Properties predicted by machine learning for known or invented materials:

With an ML model of a learned potential, we obtain for a-LaSiAlOx (La:Si:Al = 42:32:26) a specific mass of 4.4 g cm⁻³.
With an ML model of a learned potential, we obtain for amorphous Al45Y30Si15Sc10 oxide a specific mass of 3.7 g cm⁻³.
With an ML model of a learned potential, we obtain for amorphous Si45La31Y24 oxide a specific mass of 4.5 g cm⁻³.
With an ML model of a learned potential, we obtain for a-Ge–Si–As–Te (37 at.% Ge, 14 at.% Si, 6 at.% As and 43 at.% Te) a specific mass of 4.9 g cm⁻³.
Calculations on a-Ga–S (12 at.% Ga and 88 at.% S) with an ML model of a learned potential yield a specific mass of 2.3 g cm⁻³.
Calculations on amorphous scandium aluminum lanthanum oxide (Al/(Sc+Al+La) = 0.29, La/(Sc+Al+La) = 0.29) with an ML model of a learned potential yield a specific mass of 4.5 g cm⁻³.
Calculations on a-Si-Al-Sr-O-N (cation ratio Si:Al:Sr = 47:41:12, N/(N+O) = 0.18) with an ML model of a learned potential yield a specific mass of 2.9 g cm⁻³.
Calculations on amorphous Sb61Ti29La10 oxide with an ML model of a learned potential yield a specific mass of 4.7 g cm⁻³.
Calculations on a-Sb–Te–S (9 at.% Sb, 35 at.% Te and 56 at.% S) with an ML model of a learned potential yield a specific mass of 4.1 g cm⁻³.
Calculations on a-Ge–Si–As–Se–S (13 at.% Ge, 19 at.% Si, 25 at.% As, 5 at.% Se and 38 at.% S) with an ML model of a learned potential yield a specific mass of 2.9 g cm⁻³.
Calculations on amorphous Al80Sr11La9 oxide with an ML model of a learned potential yield a specific mass of 3.5 g cm⁻³.
Calculations on a-Al-Si-La-O-N (cation ratio Al:Si:La = 34:35:31, N/(N+O) = 0.08) with an ML model of a learned potential yield a specific mass of 4.0 g cm⁻³.
With an ML model of a learned potential, we obtain for a-Te-Y-O-N (cation ratio Te:Y = 64:36, N/(N+O) = 0.34) a specific mass of 5.0 g cm⁻³.
Calculations on amorphous Ga22S59Te19 with an ML model of a learned potential yield a specific mass of 3.6 g cm⁻³.
Calculations on amorphous Si71Al29 oxynitride with 6% N with an ML model of a learned potential yield a specific mass of 2.4 g cm⁻³.
With an ML model of a learned potential, we obtain for a-Ge–Si–Se–S (14 at.% Ge, 7 at.% Si, 53 at.% Se and 26 at.% S) a specific mass of 3.2 g cm⁻³.
Calculations on amorphous Se76Ti24 oxide with an ML model of a learned potential yield a specific mass of 3.8 g cm⁻³.
With an ML model of a learned potential, we obtain for a-AlMgSiTiOx (Al:Mg:Si:Ti = 74:17:5:4) a specific mass of 2.9 g cm⁻³.
Calculations on a-Si-Ti-Mg-O-N (cation ratio Si:Ti:Mg = 85:8:7, N/(N+O) = 0.39) with an ML model of a learned potential yield a specific mass of 2.7 g cm⁻³.
With an ML model of a learned potential, we obtain for a-Si-Al-Sc-O-N (cation ratio Si:Al:Sc = 61:30:9, N/(N+O) = 0.17) a specific mass of 2.7 g cm⁻³.
With an ML model of a learned potential, we obtain for a-Ge–As–Sb–Se (12 at.% Ge, 9 at.% As, 28 at.% Sb and 51 at.% Se) a specific mass of 4.9 g cm⁻³.
Calculations on a-Si-Ta-Y-O-N (cation ratio Si:Ta:Y = 73:16:11, N/(N+O) = 0.35) with an ML model of a learned potential yield a specific mass of 3.9 g cm⁻³.
Calculations on a-SiTaMgOx (Si:Ta:Mg = 41:38:21) with an ML model of a learned potential yield a specific mass of 4.6 g cm⁻³.
With an ML model of a learned potential, we obtain for a-TaSiTiOx (Ta:Si:Ti = 62:25:13) a specific mass of 5.2 g cm⁻³.